Estimates, from a fitted model

Columns: ML-estimated polycrystalline Young's modulus [GPa]; ML-estimated shear modulus G [gigapascals]
Ti3Si is 185 70
CaZr₆H₆N₄ is 224 92
Hf₅Si₃ is 238 97
Li(RuSb3)4 is 123 49.4
Pr₆Gd₆Y₂O₂₁ is 169 67
BaCo₀.₃₆₉Ni₁.₅₂₃₉As₂Pt₀.₀₄₇₁ is 85 33.4
Ag₂Cd₀.₀₄₇₈Cu₀.₉₀₇₃Ba₀.₀₃O₂ is 46.5 17.2
MnPtCu₂ (Fm-3m, no. 225) is 139 52
Cr₂₃Ho₆ is 134 54
SrDy₂PdO₅ is 182 72
Ti₃Si₀.₃Ge₀.₇C₂ is 317 133
YbMnGe₂S is 110 45.8
Ca2H is 33.1 13.9
P6/mmm ScB1.6Cu0.4 is 304 128